Estimated by a model fitted to DFT

{"compound": "wurtzite AlN", "system": "substitutional Mn on the Al site next to a single Sn atom replacing Al", "method": "surrogate HSE06", "defect-pair binding energy for Mn_Al(+1) + Sn_Al(+1) → Mn_Al–Sn_Al(+2) [eV]": -0.43}
{"compound": "2H-WSe2", "space_group": "P63/mmc", "system": "Zn on the W sublattice with Cd at a site normally held by W as its nearest neighbour", "method": "estimated HSE06", "remark": "shallow levels aren't counted", "transition level above valence band (0/-1) [eV]": 0.46}
{"compound": "β-Si3N4", "system": "first-neighbour pair formed by the Mg-on-Si substitution and Be at a site normally held by Si", "method": "ML-predicted HSE06", "binding energy of the pair in charge state +1 [eV]": 1.51}
{"compound": "β-Ga2O3", "system": "Ti on Ga's site next to interstitial Li", "method": "ML-predicted HSE06", "remark": "shallow levels aren't counted", "+2/+1 level, VBM-referenced [eV]": 3.11}
{"compound": "α-Al2O3", "space_group": "R-3c", "system": "nearest-neighbor pair of a manganese interstitial and phosphorus on the aluminum site", "method": "ML-predicted HSE06", "binding energy associated with P_Al(-4) + Mn_i(-1) → P_Al–Mn_i(-5) [eV]": 1.74}
{"compound": "HfO2", "space_group": "Pca21", "system": "W on Hf's site next to Y on Hf's site", "method": "ML-predicted HSE06", "remark": "shallow levels aren't counted", "E(+1/0) − E_VBM [eV]": 3.18}
{"compound": "GeO2", "space_group": "P3121", "system": "Ba migration by the interstitial mechanism, α-quartz, charge +2", "method": "estimated HSE06", "migration barrier [eV]": 0.41}
{"compound": "SiO2", "space_group": "P3221", "system": "interstitially diffusing Cu, q = +2, α-quartz", "method": "ML-predicted HSE06", "energy barrier for diffusion (excluding formation) [eV]": 0.14}
{"compound": "Hf0.5Zr0.5O2 in hafnia's polar orthorhombic form, with Hf and Zr in alternate (001) planes", "system": "W on Hf's site next to a vacancy of O", "method": "ML-estimated HSE06", "binding energy (positive if they attract) (Fermi level at mid-gap) [eV]": -0.09}
{"compound": "cubic diamond (C)", "system": "nearest-neighbor pair of a Te atom occupying a C site and Be in place of one C atom", "method": "ML-HSE06", "remark": "shallow levels aren't counted", "E(0/-1) − E_VBM [eV]": 4.44}
{"compound": "bixbyite In2O3", "system": "V_In defect in the first coordination shell of Sc occupying one In site", "method": "ML-predicted HSE06", "binding energy (positive if they attract) (Sc_In(0) + v_In(+2) → Sc_In–v_In(+2)) [eV]": 0.42}
{"compound": "4H-SiC", "system": "Fe on C's site next to O on C's site", "method": "estimated HSE06", "binding energy of the pair in charge state +1 [eV]": 1.58}